Estimates for ideal, clean interfaces

hexagonal NbAu2(10-10)/cubic HoN(100) interface by ML-predicted r²SCAN+rVV10 (remark: this method failed a lab check: work of separation) => work of interfacial separation 3.02 J m⁻²
cubic Pd3Sn(111)/orthorhombic Zn2PN3(100) interface by ML-predicted r²SCAN+rVV10 (remark: this method failed a lab check: work of separation) => work of interfacial separation 1.43 J m⁻²
orthorhombic Ru5Si3(110)/hexagonal LaSeF(0001) interface by ML-predicted r²SCAN+rVV10 (remark: this method failed a lab check: work of separation) => work of interfacial separation 0.98 J m⁻²
cubic HfW2(100)/monoclinic BiO2(100) interface by ML-predicted r²SCAN+rVV10 (remark: this method failed a lab check: work of separation) => work of interfacial separation 6.58 J m⁻²
trigonal Ti2O(01-11)/trigonal Pr2O2S(0001) interface by ML-predicted r²SCAN+rVV10 (remark: this method failed a lab check: work of separation) => work of interfacial separation 1.61 J m⁻²
I-42m Cu2WS4(001) on R-3m NaLuS2(10-14) by ML-predicted r²SCAN+rVV10 => work of interfacial separation 0.42 J m⁻²
orthorhombic SrTa2O6(001)/orthorhombic GdScO3(100) interface by ML-predicted r²SCAN+rVV10 => work of interfacial separation 1.85 J m⁻²
tetragonal NbPd3(001)/cubic Na(100) interface by ML-predicted r²SCAN+rVV10 => work of interfacial separation 1.52 J m⁻²
cubic PrMg(100)/orthorhombic BaI2(100) interface by ML-predicted r²SCAN+rVV10 (remark: this method failed a lab check: work of separation) => work of interfacial separation 0.74 J m⁻²
Pd(001)/YAlO3(010) stack by ML-predicted r²SCAN+rVV10 (remark: this method failed a lab check: a work of adhesion's change between two substrates) => work of separation (WoS) 2.06 J m⁻²
Pt3Sn(111)/Ti-terminated Ti3SiC2(0001) stack by ML-predicted r²SCAN+rVV10 (remark: this method has passed no lab check, and failed one on pairs that react) => work of separation (WoS) 5.01 J m⁻²
orthorhombic W2C(101)/rhombohedral CuRhO2(10-14) interface by ML-predicted r²SCAN+rVV10 (remark: this method failed a lab check: work of separation) => work of interfacial separation 4.14 J m⁻²
cubic TaC(100)/orthorhombic SrSnO3(001) interface by ML-predicted r²SCAN+rVV10 (remark: this method failed a lab check: work of separation) => work of interfacial separation 2.16 J m⁻²
cubic Cr3Si(100)/cubic YNiBi(100) interface by ML-predicted r²SCAN+rVV10 (remark: this method failed a lab check: work of separation) => work of interfacial separation 2.94 J m⁻²
W(110)/HfN(001) stack by ML-predicted r²SCAN+rVV10 (remark: this method has passed no lab check, and failed one on pairs that react) => work of separation (WoS) 3.83 J m⁻²
tetragonal Ta3B2(100)/tetragonal Gd2BiO2(103) interface by ML-predicted r²SCAN+rVV10 => work of interfacial separation 2.49 J m⁻²
hexagonal NdGa2(10-12)/hexagonal NbN(10-10) interface by ML-predicted r²SCAN+rVV10 => work of interfacial separation 2.24 J m⁻²
orthorhombic W2C(010)/hexagonal Co(10-11) interface by ML-predicted r²SCAN+rVV10 => work of interfacial separation 4.65 J m⁻²
cubic GaP(111)B/orthorhombic GeSe(100) interface by ML-predicted r²SCAN+rVV10 => work of interfacial separation 0.7 J m⁻²
Pm-3m TmTl(111) on P63/mcm Nb5N6(0001) by ML-predicted r²SCAN+rVV10 => work of interfacial separation 3.03 J m⁻²
P-421c Pd4S(100) on Fm-3m TmN(100) by ML-predicted r²SCAN+rVV10 (remark: this method failed a lab check: work of separation) => work of interfacial separation 2.38 J m⁻²
tetragonal TaTe4(110)/tetragonal TiSb2(101) interface by ML-predicted r²SCAN+rVV10 => work of interfacial separation 0.92 J m⁻²
Fd-3m LaMg2(100) on Fm-3m YSe(100) by ML-predicted r²SCAN+rVV10 => work of interfacial separation 0.98 J m⁻²
P21/c LaTaO4(100) on P-43m Cu3TaSe4(110) by ML-predicted r²SCAN+rVV10 => work of interfacial separation 0.74 J m⁻²